Crystal, Symmetry, Case, Theory, Result
TlInSe₂ (thallium indium diselenide), No. 140, at 300 K, ML-r²SCAN+rVV10, isotopically pure lattice thermal conductivity 0.8 W/(m K)
HO₃STm, No. 14, at 300 K, ML-r²SCAN, isotopically pure lattice thermal conductivity 4 W/(m K)
C16H10I2O2, P3m1, at 300 K, ML-r²SCAN+rVV10, isotopically pure lattice thermal conductivity 2.1 W/(m K)
ordered Sn₀.₅Si₀.₅, No. 5, at 300 K, ML-r²SCAN, isotopically pure lattice thermal conductivity 27 W/(m K)
Co₇FeO₄₀Sc₈TiZr₇, No. 12, at 300 K, ML-r²SCAN+U, isotopically pure lattice thermal conductivity 9 W/(m K)
F₄PtRb₂S₄, No. 64, at 300 K, ML-r²SCAN, isotopically pure lattice thermal conductivity 0.7 W/(m K)
BaCl2, Fm-3m, at 300 K, ML-r²SCAN+rVV10, isotopically pure lattice thermal conductivity 4 W/(m K)
FeSmO2Te, P3m1, temperature: 300, ML-r²SCAN, mean lattice thermal conductivity with one isotope of each element at 300 K by the Boltzmann equation in r2SCAN 6 W/(m K)
MgGe(BO3)2, R-3, at 300 K, ML-r²SCAN, isotopically pure lattice thermal conductivity 20 W/(m K)
K4I2O9, P63/mmc, at 300 K, ML-r²SCAN+U, isotopically pure lattice thermal conductivity 1.0 W/(m K)
InAlTeO6, P-31c, at 300 K, ML-r²SCAN, isotopically pure lattice thermal conductivity 16 W/(m K)
Li₂HPO₄ (dilithium hydrogen phosphate), No. 14, at 300 K, ML-r²SCAN, isotopically pure lattice thermal conductivity 4 W/(m K)
K₃NbSe₂Te₂, No. 35, at 300 K, ML-r²SCAN+rVV10, isotopically pure lattice thermal conductivity 0.4 W/(m K)
As₈Cs₃In₄Rb₉, No. 8, temperature: 300, ML-r²SCAN+rVV10, mean lattice thermal conductivity with one isotope of each element at 300 K by the Boltzmann equation in r2SCAN 0.31 W/(m K)
RbSbAsS4, P-1, -, ML-r²SCAN+rVV10, mean lattice thermal conductivity with one isotope of each element at 300 K by the Boltzmann equation in r2SCAN 0.6 W/(m K)
Ba2Sc2O5, C2/m, at 300 K, ML-r²SCAN, isotopically pure lattice thermal conductivity 4 W/(m K)
CaNaP, No. 216, at 300 K, ML-r²SCAN, isotopically pure lattice thermal conductivity 7 W/(m K)
Al₅Mg₂Mn₃O₂₀Sc₅, No. 119, at 300 K, ML-r²SCAN+U, isotopically pure lattice thermal conductivity 12 W/(m K)
BCo₄CuS₈, No. 216, at 300 K, ML-r²SCAN, isotopically pure lattice thermal conductivity 21 W/(m K)
Ba₂BrHgO₄Y, No. 127, at 300 K, ML-r²SCAN, isotopically pure lattice thermal conductivity 1.8 W/(m K)
BaBiK, No. 62, temperature: 300, ML-r²SCAN+rVV10, mean lattice thermal conductivity with one isotope of each element at 300 K by the Boltzmann equation in r2SCAN 0.8 W/(m K)
Li2Na2HgSb2, R-3m, at 300 K, ML-r²SCAN+rVV10, isotopically pure lattice thermal conductivity 1.8 W/(m K)
Cu₂O₃Zn, No. 36, at 300 K, ML-r²SCAN, isotopically pure lattice thermal conductivity 11 W/(m K)
PaSeTe₂Tl, No. 2, at 300 K, ML-r²SCAN+rVV10, isotopically pure lattice thermal conductivity 0.6 W/(m K)
Cd5TeS4, I-4m2, at 300 K, ML-r²SCAN+rVV10, isotopically pure lattice thermal conductivity 4 W/(m K)
Ca₆Cu₃N₅, No. 166, at 300 K, ML-r²SCAN, isotopically pure lattice thermal conductivity 6 W/(m K)
Zr2Se3S3, Pm, -, ML-r²SCAN+rVV10, mean lattice thermal conductivity with one isotope of each element at 300 K by the Boltzmann equation in r2SCAN 9 W/(m K)
Br₂CoO₁₅Rb₂Ti₄, No. 4, at 300 K, ML-r²SCAN, isotopically pure lattice thermal conductivity 1.4 W/(m K)
AsCdP, No. 96, -, ML-r²SCAN, mean lattice thermal conductivity with one isotope of each element at 300 K by the Boltzmann equation in r2SCAN 5 W/(m K)
La2AgP2O, P31, at 300 K, ML-r²SCAN, isotopically pure lattice thermal conductivity 2.5 W/(m K)
BaRb₂Se₄Sn, No. 121, at 300 K, ML-r²SCAN+rVV10, isotopically pure lattice thermal conductivity 0.7 W/(m K)
P₄Sn₃, No. 215, -, ML-r²SCAN, mean lattice thermal conductivity with one isotope of each element at 300 K by the Boltzmann equation in r2SCAN 19 W/(m K)